Output of a DFT surrogate for real and hypothetical materials (not simulated directly).

At the ML-r2SCAN with HSE06 band edges level, the interface between TaIr and 4H-SiC(000-1) (remark: this method failed a lab check) shows a Schottky barrier to the conduction band of 1.04 eV. At the ML-HSE06 level, boron monoarsenide(211) (F-43m) (from the bulk band edges) shows an ionisation energy of 5.21 eV. At the ML-r2SCAN level, GeCr2Sb4(100) (Fd-3m) shows a surface energy of 0.63 J/m². According to ML-r2SCAN, a neutral In vacancy in NpFeIn4 (Cmcm) (In-rich) has an E_form of 1.08 eV. According to an ML model of the study of adsorption in HSE06 (starting from r2SCAN's structures), the (110) surface of Tc4PdGa3 (Im-3m) has an energy of adsorption of CH3 from the Heyd–Scuseria–Ernzerhof (HSE06) functional of 0.46 eV. According to ML-HSE06 on a learned potential's paths, chromium diffusing interstitially in TaCr3InAg2S9 (P-1) (ion charge: 1, path: the easiest) has a migration barrier of 1.18 eV. According to ML-r2SCAN, BaPt2Th2 (P63mc) has a bulk modulus B of 62 GPa. At the ML-r2SCAN+rVV10 level, Lu2Cu(SO4)2(TeO3)2 (P-1) shows a predicted Eg of 1.73 eV. At the ML-r2SCAN level, K2CaTa2O7 (I4/mmm) shows an electron band mass of 0.48 m_e. At the ML-HSE06 level, Sr3ZnO4 (R-3c) shows a high-frequency dielectric constant of 3.50. According to ML-PBEsol, In2Ti4N3(10-14) (R-3m) has a WF of 3.59 eV. At the ML-r2SCAN level, strontia(11-24) (P63/mmc) (from the bulk band edges) shows an ionisation energy of 3.57 eV. At the ML-HSE06 + SOC level, the junction between Hg0.6875Zn0.3125S0.0625Te0.9375 and CdS0.125Te0.875 on a (110) CdTe substrate (remark: this method failed a lab check) shows a VBO (Hg0.6875Zn0.3125S0.0625Te0.9375 relative to CdS0.125Te0.875) of 0.39 eV. At the ML-RPBE level, the (001) surface of Cr4Pt15Cu (P4/mmm) shows a DFT-RPBE CO adsorption energy of -1.42 eV. According to ML-DD-r2SCANH with spin-orbit coupling, ZrNbWN5 (Cmc21) has a predicted Eg of 2.02 eV. According to ML-r2SCAN, the interface between titanium silicon carbide and boron arsenide (110) has an interfacial energy σ of -0.59 J/m².